Estimated by a model fitted to DFT

ML-HSE06 run on 3C-SiC, interstitial Ru atom in charge state +4 finished: hopping barrier for long-range diffusion = 3.76 eV
ML-predicted HSE06 run on α-Al2O3, Ta on the Al site paired with a Al vacancy in the -3 charge state finished: energy barrier for diffusion (excluding formation) = 2.7 eV
ML-predicted HSE06 run on ferroelectric orthorhombic HfO2, Mo substituting for Hf beside Ba substituting for Hf finished: neutral-state association energy = 4.12 eV
ML-HSE06 run on monoclinic ZrO2 (P21/c), nearest-neighbor pair of an oxygen atom at an interstitial site and lanthanum at a zirconium site (remark: shallow levels aren't counted) finished: transition level above valence band (+1/-1) = 1.29 eV
surrogate HSE06 run on silicon, silver atom occupying a silicon site next to substitutional arsenic on the silicon sublattice finished: binding energy at E_F = the valence band's top = 0.43 eV
estimated HSE06 run on wurtzite ZnO, single S atom replacing O with C occupying one Zn site as its nearest neighbour finished: binding energy for C_Zn(0) + S_O(0) → C_Zn–S_O(0) = 1.13 eV